Surrogate-model predictions

{"compound": "Ag3PO4(110) covered by ScAl3(110)", "method": "surrogate r2SCAN+rVV10", "remark": "this method failed a lab check: work of separation", "interfacial work of separation [J/m2]": 3.3}
{"compound": "ZrAl3(101) covered by Hf5Ge3(10-11)", "method": "surrogate r2SCAN+rVV10", "interfacial work of separation [J/m2]": 2.9}
{"compound": "CaPdF6(01-12) covered by Ti3Al(0001)", "method": "surrogate r2SCAN+rVV10", "remark": "this method failed a lab check: work of separation", "interfacial work of separation [J/m2]": 6.5}
{"compound": "KCl(100) covered by HfSiO4(100)", "method": "surrogate r2SCAN+rVV10", "interfacial work of separation [J/m2]": 0.5}
{"compound": "BaZnOS(110) covered by RbAlF4(100)", "method": "surrogate r2SCAN+rVV10", "interfacial work of separation [J/m2]": 0.6}
{"compound": "TlInTe2(100) covered by Ru(0001)", "method": "surrogate r2SCAN+rVV10", "remark": "this method failed a lab check: work of separation", "interfacial work of separation [J/m2]": 1.6}
{"compound": "ScAuSn(100) covered by Ru4Si3(001)", "method": "surrogate r2SCAN+rVV10", "remark": "this method failed a lab check: work of separation", "interfacial work of separation [J/m2]": 2.6}
{"compound": "I-42d CuAlS2(110) on Cc Cu2GeS3(010)", "method": "surrogate r2SCAN+rVV10", "interfacial work of separation [J/m2]": 1.4}
{"compound": "TlInS2(10-12) covered by MgBe2N2(0001)", "method": "surrogate r2SCAN+rVV10", "interfacial work of separation [J/m2]": 0.4}
{"compound": "Re(0001) on Ni2Si(210)", "method": "surrogate r2SCAN+rVV10", "remark": "this method has passed no lab check, and failed one on pairs that react", "interfacial work of separation [J/m2]": 4.3}
{"compound": "TiSi2(010) [Fddd] covered by ScPt3(111)", "method": "surrogate r2SCAN+rVV10", "interfacial work of separation [J/m2]": 3.9}
{"compound": "In2Ge2O7(010) covered by HfB2(10-11)", "method": "surrogate r2SCAN+rVV10", "remark": "this method failed a lab check: work of separation", "interfacial work of separation [J/m2]": 1.9}
{"compound": "Pd2B(010) covered by Pd7Se2(001)", "method": "surrogate r2SCAN+rVV10", "interfacial work of separation [J/m2]": 3.1}
{"compound": "Fm-3m Co(100) on C2/m NbTe2(10-1)", "method": "surrogate r2SCAN+rVV10", "interfacial work of separation [J/m2]": 1.5}
{"compound": "BaHI(001) covered by CrSBr(001)", "method": "surrogate r2SCAN+rVV10", "interfacial work of separation [J/m2]": 0.2}
{"compound": "Fm-3m Yb(111) on P-3m1 AgScSe2(10-10)", "method": "surrogate r2SCAN+rVV10", "remark": "this method failed a lab check: work of separation", "interfacial work of separation [J/m2]": 2}
{"compound": "Zr(0001) on WSi2(110)", "method": "surrogate r2SCAN+rVV10", "remark": "this method has passed no lab check, and failed one on pairs that react", "interfacial work of separation [J/m2]": 4.2}
{"compound": "Pnma Cr3C(001) on Fmmm Rb2P3(111)", "method": "surrogate r2SCAN+rVV10", "remark": "this method failed a lab check: work of separation", "interfacial work of separation [J/m2]": 1.9}
{"compound": "C2/m Ni3Sn4(001) on Pm-3m LaCd(100)", "method": "surrogate r2SCAN+rVV10", "interfacial work of separation [J/m2]": 2.5}
{"compound": "tetragonal GeO2(110) covered by Rh2S3(001)", "method": "surrogate r2SCAN+rVV10", "interfacial work of separation [J/m2]": 0.9}
{"compound": "LaZn(100) covered by Zn(0001)", "method": "surrogate r2SCAN+rVV10", "interfacial work of separation [J/m2]": 2}
{"compound": "cubic GeTe(100) covered by NdPdBi(100)", "method": "surrogate r2SCAN+rVV10", "interfacial work of separation [J/m2]": 1.1}
{"compound": "CuS2(110) covered by Ru(10-10)", "method": "surrogate r2SCAN+rVV10", "interfacial work of separation [J/m2]": 3.4}
{"compound": "RuP2(001) covered by Ti2AlC(0001)", "method": "surrogate r2SCAN+rVV10", "remark": "this method failed a lab check: work of separation", "interfacial work of separation [J/m2]": 5}